Source of all values: a machine-learned model estimating the named method's output, not calculations or measurements. Some random noise has been added.

In the case of an added Al atom on top of the layer as a nearest neighbour of Ge on the W sublattice in monolayer WSe2, the defect-pair binding energy (all species neutral, positive for attraction) from surrogate HSE06 is 3.2 eV.
The surrogate r2SCAN segregation energy per atom (most stable interface position minus a position inside the semiconductor) for substitutional B on the Si site at the boundary between Si(001) and a film of Nb3Pt (relaxed from COD 1538015) (remark: an idealized interface) is about -1.1 eV.
With exchange and correlation described by surrogate HSE06, the binding energy (separated minus paired, all defects neutral) for one Sc atom adsorbed on the sheet and Ge substituting for Mo in adjacent positions in the monolayer MoS2 lattice is 3.31 eV.
The value we adopt for the surrogate HSE06 defect binding energy (pair and separate parts all uncharged, positive means bound) of InGaAs2 containing the Mn_i defect and one Ge atom in place of a host In atom as nearest neighbours is 0.2 eV.
If surrogate r2SCAN is used for Al on a host lattice site at the Ge(111) face beneath a layer of Nb5Si3 (remark: an idealized interface), the resulting best-site segregation energy is about -0.8 eV.
Modelling substitutional Be on the Al site and Si at a site normally held by O on neighbouring sites in α-Al2O3 with surrogate HSE06, one finds that the binding energy (energy released when two neutral defects form a neutral pair) is 2.9 eV.
Density functional theory with surrogate HSE06 puts the defect-defect binding energy for W substituting for Si directly beside Au at an interstitial site in silicon (remark: all defects neutral) at 3.01 eV.
Entry for a single N interstitial at an interface site in the amorphous Y2O3/Si(001) stack (remark: an idealized interface; a learned potential made the glass): surrogate r2SCAN bulk-to-interface transfer energy (dopant energy at the best interface site minus that in the semiconductor) = -2.36 eV.
The value we adopt for the surrogate r2SCAN+rVV10 work of separation after relaxation of the Ru(0001)/rutile-type TiO2(110) boundary decorated with Zr at an areal density of 2.6 nm^-2 (remark: this method failed a lab check: a work of adhesion's change between two substrates) is 2.3 J/m2.
The predicted relaxed separation work for the Cd(0001)/Al-ended 211 MAX-type Ti2AlN(0001) interface after the addition of F at 0.57 monolayer coverage (remark: not checked against measurements), using surrogate r2SCAN, is 0.6 J/m2.
Surrogate HSE06 defect-defect binding energy for an interstitial B atom as a nearest neighbour of substitutional S on the Si site in Si (remark: all defects neutral): about 2.67 eV.
With surrogate HSE06, the complex binding energy (sum of the two neutral formation energies minus that of the neutral pair) for the Ga_Zn substitutional defect with an extra Au atom between lattice sites as its nearest neighbour in zinc-blende ZnTe is 1.01 eV.
With surrogate HSE06, the complex binding energy (sum of the two neutral formation energies minus that of the neutral pair) for germanium with an extra Pt atom between lattice sites sitting right next to the Sb_Ge substitutional defect is 0.8 eV.
With exchange and correlation described by surrogate HSE06, the binding energy (drop in energy from two distant neutral defects to one neutral pair) for a pair of adjacent defects in SiGe, ordered as zinc blende (the real alloy is random) comprising substitutional Ba on the Ge site and an extra Ta atom between lattice sites is 2.5 eV.
With exchange and correlation described by surrogate r2SCAN+rVV10, the separation energy per unit area (after relaxation, impurity kept on the side that minimizes the energy) for the Ir(001)-on-RuO2(110) (rutile structure) interface carrying 10.2 atoms of Ti per square nanometre (remark: this method has passed no lab check, and failed one on pairs that react) is about 4.8 J/m².
Based on surrogate r2SCAN, the minimum segregation energy (interface minus semiconductor interior, at the most favourable site) for an interstitial Ta atom placed at the Al (fcc)-on-SiGe(110) interface (remark: an idealized interface) is estimated at about -3.3 eV.
In the surrogate r2SCAN description of Rh(001) on bixbyite-type In2O3(110) with F at a dose of 5.5e14 cm^-2 between them (remark: not checked against measurements), the impurity-modified work of separation is about 1.03 J/m2.
We report the surrogate r2SCAN best-site segregation energy (interface minus semiconductor interior) for the Au interstitial at the boundary between Si(110) and a film of Sc3RuC4 (remark: an idealized interface) as -3.37 eV.
